Estimates for ideal, clean interfaces

Formula	Theory	Work per unit area to separate the interface into two free surfaces [J m⁻²]
orthorhombic SnS(100) on a TiO2(101) (P4_2/mnm) substrate	surrogate r2SCAN+rVV10	0.36